ML-r²SCAN+rVV10 with HSE06 band edges predicts that Pnnm CuSe2(101) on Fm-3m NaF(100) (remark: this method failed a lab check) has a Schottky barrier Φ_n of 5.28 eV.
ML-r²SCAN+rVV10 with HSE06 band edges predicts that chromium antimonide (10-10) [P63/mmc]/barium magnesium fluoride (010) [Cmc21] (remark: this method failed a lab check) has a Schottky barrier Φ_n of 3.90 eV.
ML-r²SCAN+rVV10 with HSE06 band edges predicts that palladium diantimonide (111) [Pa-3]/strontium metaniobate (101) [P21/c] (remark: this method failed a lab check) has a Schottky barrier Φ_n of 0.53 eV.
ML-r²SCAN+rVV10 with HSE06 band edges predicts that thorium monophosphide (100) [Fm-3m]/strontium fluoride (111) [Fm-3m] (remark: this method failed a lab check) has a Schottky barrier Φ_n of 1.58 eV.
ML-r²SCAN+rVV10 with HSE06 band edges gives aluminum (110) [Fm-3m]/BaCu2O2 (001) [I41/amd] (remark: this method failed a lab check) a Schottky barrier Φ_n of 0.54 eV.
ML-r²SCAN+rVV10 with HSE06 band edges predicts that cobalt (110) [Fm-3m]/Zr2N2S (10-10) [P63/mmc], coincidence cell 2 (remark: this method failed a lab check) has a Schottky barrier Φ_n of 0.21 eV.
ML-r²SCAN+rVV10 with HSE06 band edges predicts that Ti5Si4 (100) [P41212]/boron arsenide (110) [F-43m] (remark: this method failed a lab check) has a Schottky barrier Φ_n of 1.23 eV.
ML-r²SCAN+rVV10 with HSE06 band edges predicts that P63/mmc Co(0001) on P-3m1 Pd3P2S8(0001) (remark: this method failed a lab check) has a Schottky barrier Φ_n of 0.77 eV.